According to ML-r²SCAN, NiTh2N2 (space group I4/mmm) has a second-order elastic constant C12 of 122 GPa.

At the ML-r2SCAN+rVV10 level, a Be (0001)/SrVO3 (110) (cubic perovskite structure) stack (remark: this method failed a lab check) shows a work of adhesion Wad (at most 2γ_metal) of 1.22 J/m2.

At the ML-r2SCAN+U level, Zr4MoO10 (space group P2_1/c) shows a splitting between the top valence band and the next same-spin band of 0.017 eV.

At the ML-r²SCAN level, Y4NaCuO (space group Cmcm) shows a ρλ product along the best axis of 28.3 ×10⁻¹⁶ Ω m².

At the ML-r2SCAN+rVV10 level, Tl2PuI6 (space group P-31m) shows a DOS effective mass m*_DOS (holes) of 1.38 m_0.

At the ML-r²SCAN level, Mg3Rh2Al7 (space group C2/c) shows a product of resistivity and mean free path of 23.1 ×10⁻¹⁶ Ω m².

According to ML-r²SCAN, CaCo2ZnGe2 (space group P-3m1) has an interband ε2 at 5 eV of 9.0.

According to ML-r²SCAN, Ga2Ge5N3 (space group R-3m) has a second-order elastic constant C11 of 227 GPa.

According to ML-r²SCAN, Na5Cu4Ag2Se2F10 (space group Cm) has an A^U of 1.23.

According to ML-r2SCANh, Sn7Ge15RuCO48 (space group P1) has a predicted Eg^SOC of 1.66 eV.

At the ML-r²SCAN level, PbMo2O6 (space group C2/m) shows a second-order elastic constant C33 of 127 GPa.

According to ML-r2SCAN+rVV10, Hf3AuN (space group Cmcm) has a heat of formation with spin-orbit effects included of -1.14 eV atom⁻¹.

At the ML-r²SCAN level, TiAsPSe6 (space group R3) shows a maximum k_t² of 0.54 %.

At the ML-r²SCAN level, Tl3Cu12Sn8Ir6Rh (space group F-43m) shows a CIELAB lightness L* of 78.4.

At the ML-HSE06 with spin–orbit coupling level, the In0.3125Al0.5Ga0.1875As/Al0.6875In0.3125P interface, pseudomorphic on GaAs(001) shows a predicted band gap of the first layer of 1.64 eV.

At the ML-r2SCAN+U shifted to the HSE06 gap level, FrCrMo2S8 (space group P-3m1) shows a predicted onset–gap separation (E_onset − E_gap) of 0.144 eV.